These calculated values have been blurred a little, so none is exact

Formula; Space group; Case; Theory; Remark; Result
SnO; -; diffusing C interstitials carrying total charge -2, tetragonal; approximate HSE06; In r2SCAN a form with the displaced host atom further from the guest, or the host further rearranged, lies up to 0.8 eV below the lowest compact form; energy barrier for diffusion (excluding formation) (within the (0 0 1) plane) 1.5 eV
cuprite Cu2O; -; Ge_i(+2); approximate r2SCAN; -; migration barrier (in all three dimensions) 0.04 eV
Al; Fm-3m; Cu hopping via vacancies, fcc, on Al's site, paired with a vacancy of Al; approximate r2SCAN; -; energy barrier for diffusion (excluding formation) (in all three dimensions) 0.51 eV